Estimates, from a fitted model

# ML-estimated bandgap [eV]; ML-estimated static relative permittivity; ML-estimated thermal conductivity [W/(m K)]; ML-estimated melting point [K]; ML-estimated atomic volume [Å³]
Fddd K2CuRhS4, 1.31, 9.1, 1.61, 969, 23.5
Ti0.993Al0.007O2, 3.20, 57, 7.5, 2077, 10.65
Cr₀.₄₆Sb₁.₅₄Se₂.₃₇S₀.₆₃, 0.79, 59, 0.81, 904, 24.6
Rb2CuO2, 1.67, 7.7, 1.72, 1064, 20.8
NaNb2GeO10, 3.55, 10.5, 1.90, 1027, 15.28
GaN₀.₈As₀.₂ (P6₃mc, No. 186), 1.87, 11.4, 19.4, 1864, 13.32
Ba₃InSe₄Cl₀.₉₆I₀.₀₄, 2.91, 12.9, 0.67, 1497, 30.7
Zn₀.₅Pd₀.₅F₂ (I4₁/acd, No. 142), 3.11, 6.0, 2.76, 1016, 12.75
Al₀.₈Ga₀.₁As₀.₂P₀.₉, 1.96, 10.7, 8.8, 1735, 20.7
Cs₂Cu₂₀P₃Cl₃O₁₉, 2.23, 8.5, 0.96, 1166, 14.22
AlAgSnS₄, 2.32, 9.4, 0.82, 1081, 23.0
CoZr2(SN)2, 1.27, 22.0, 4.62, 1876, 15.13
AlTl₂GaSe₄, 1.72, 22.6, 0.56, 1112, 26.3
Cu0.08Ag0.92GaSe2, 1.76, 9.8, 0.93, 1123, 24.2
AlB₃N₃Br₃F₆, 4.70, 3.87, 1.90, 433, 17.52
Fe2Nb4O11, 1.36, 26.7, 2.71, 1675, 11.46